Estimates from a network trained on simulations for real and hypothetical materials (not simulated directly):

formula, symmetry, case, functional, remark, result
amorphous Ga0.52Sn0.2Si0.17Ge0.11O1.74, -, -, ML-r2SCAN+rVV10, a learned potential made the glass, formation energy -2.06 eV/atom
LiMgPtO4, "Imma, #74", -, ML-HSE06 hybrid DFT, -, predicted band gap 0.10 eV
AlN(000-1) contacted by TiAl, -, -, ML-r2SCAN meta-GGA, -, interface energy 1.69 J/m²
diamond(111) contacted by Lu5Si3, -, -, ML-r2SCAN with HSE06 band edges, this method failed a lab check, electron barrier 4.13 eV
K3CaNp2O9, "P-1, #2", -, ML-r2SCAN+U, without LO-TO splitting, highest zone-center phonon 782 cm-1
amorphous Ge6Se76Te18, -, -, ML-r2SCAN+rVV10, a learned potential made the glass, formation energy 0.05 eV/atom
PdTeS, "P213, #198", "V(S)^{×}, S-rich", ML-r2SCAN meta-GGA, -, formation energy 1.16 eV
La2AlIrO6, "P21/c, #14", -, ML-HSE06 hybrid DFT, -, electronic permittivity 4.96